Estimates, from a fitted model

Columns: ML-estimated thermal conductivity [W/m·K]; ML-estimated melting temperature [kelvins]; ML-estimated Debye temperature θ_D [K]; ML-estimated bulk modulus [GPa]; ML-estimated energy of formation [eV/atom]
YGdO3 (P63cm): 5.8 2500 430 141 -3.9
NaBSe2: 2.26 770 190 20.8 -0.63
Mg0.06Sc2Mn0.94Se4: 2.88 1700 250 67 -1.6
Y3.85Tb0.15Ge3: 1.36 1900 310 77 -1.0
Ba4CoB3O10: 1.90 1600 340 76 -2.9
AgSiF5: 0.92 560 250 31.8 -2.8
CsSb3Se2O12: 2.43 1100 290 47.9 -1.4
Ba0.95Be0.05Te: 2.46 1900 170 32.8 -1.9
NaLuNi3S5: 2.27 1500 300 73 -1.0
Sr3CrAs3: 1.60 1600 240 47.1 -1.0
Ga2CuO4: 6.2 1600 520 181 -1.9
LiY0.98Ho0.02F4: 5.4 1100 430 81 -4.1
B2Se3: 8.7 760 200 18.3 -0.23
YbMg2P2: 4.12 1800 380 63 -1.1
Gd2SiO5: 2.73 2200 410 116 -3.7
FeCoO2: 7.6 1800 460 164 -1.4
RuS1.88O0.02: 17.7 1900 540 192 -0.70
RbPb2Cl5: 0.472 740 150 18.6 -1.5
Cd0.64Sr0.36F2 (Fm-3m): 2.13 1400 310 74 -3.0
PrSi3N5: 7.1 2100 660 166 -1.4
Eu2Bi5BrO9: 1.31 1400 230 64 -1.9
V0.99Cr0.01 (Im-3m): 40.4 2200 390 160 -0.04
As2Rh3S2: 5.4 1300 320 128 -0.54
Mn2Mo: 10.3 1800 440 193 -0.05
In1.01Ga0.99HgSe4: 1.04 1100 190 36.5 -0.58
LaZr6Se2: 6.3 2000 250 93 -0.9
Cu0.75Ag0.2InS1.2Te0.8: 1.29 1100 220 54 -0.46
AlSi2HSe6: 1.31 790 200 20.0 -0.63
SiIrF: 9.4 1500 340 178 -1.5
CsLiSe (Pnma): 0.94 1000 190 20.3 -1.4
SeF6: 1.47 150 150 6.9 -1.6
TmSbO4: 5.5 2000 420 166 -2.7